Compound  Method  Remark  ΔE_c (second layer relative to the first layer) [eV]
SrZrO3/K0.5Ag0.5TaO3 interface, pseudomorphic on LaAlO3(001)  an ML model of a dielectric-dependent hybrid with spin–orbit coupling  this method failed a lab check  -1.69